Q: What does ML-r2SCAN+rVV10 give for CuAu(101) on top of Pt<sub>2</sub>Si(100) (remark: this method failed a lab check)?
A: The work of separation is 2.7 J/m².

Q: What does ML-r2SCAN+rVV10 give for CuPd(110) on LiAlO2(100) (γ-LiAlO2 structure) (remark: this method failed a lab check)?
A: The work of separation is 0.7 J/m².

Task: estimate the ML-r2SCAN+rVV10 result for Cu<sub>3</sub>Au(111) on top of NiSi<sub>2</sub>(111) (remark: this method failed a lab check).
Answer: work of separation 2.5 J/m²

Q: What does ML-r2SCAN+rVV10 give for Y(0001) on ZrO2(001) (tetragonal zirconia structure) (remark: this method failed a lab check)?
A: The work of separation is 2.4 J/m².

Q: What does ML-r2SCAN+rVV10 give for Ti(0001) on top of BaO(110) (remark: this method failed a lab check)?
A: The work of separation is 2.2 J/m².

Task: estimate the ML-r2SCAN+rVV10 result for Ag(001) on top of YOF(0001) (remark: this method failed a lab check).
Answer: work of separation 0.4 J/m²

Task: estimate the ML-r2SCAN+rVV10 result for Hf(0001) on ZrN(001) (rock salt structure) (remark: this method failed a lab check).
Answer: work of separation 3.0 J/m²

Q: What does ML-r2SCAN+rVV10 give for TiN(001) on W2B(101) (CuAl2 structure) (remark: this method failed a lab check)?
A: The work of separation is 3.0 J/m².

Q: What does ML-r2SCAN+rVV10 give for Pb(111) on top of La<sub>2</sub>O<sub>3</sub>(0001) (remark: this method failed a lab check)?
A: The work of separation is 0.5 J/m².

Task: estimate the ML-r2SCAN+rVV10 result for CuAu(101) on LaGaO3(120) (orthorhombic perovskite structure) (remark: this method failed a lab check).
Answer: work of separation 1.0 J/m²

Q: What does ML-r2SCAN+rVV10 give for CoAl(110) on top of MgGa<sub>2</sub>O<sub>4</sub>(001) (remark: this method failed a lab check)?
A: The work of separation is 0.9 J/m².

Q: What does ML-r2SCAN+rVV10 give for Au(001) on top of Al-terminated AlB<sub>2</sub>(10−14) (remark: this method failed a lab check)?
A: The work of separation is 2.6 J/m².

Q: What does ML-r2SCAN+rVV10 give for Rh(001) on top of VC(001) (remark: this method failed a lab check)?
A: The work of separation is 3.9 J/m².

Q: What does ML-r2SCAN+rVV10 give for Co(0001) on LaGaO3(010) (orthorhombic perovskite structure) (remark: this method failed a lab check)?
A: The work of separation is 2.3 J/m².

Task: estimate the ML-r2SCAN+rVV10 result for CuAu(101) on top of Mo<sub>2</sub>B(101) (remark: this method failed a lab check).
Answer: work of separation 3.5 J/m²

Task: estimate the ML-r2SCAN+rVV10 result for Mo(110) on top of WSi<sub>2</sub>(110) (remark: this method failed a lab check).
Answer: work of separation 5.0 J/m²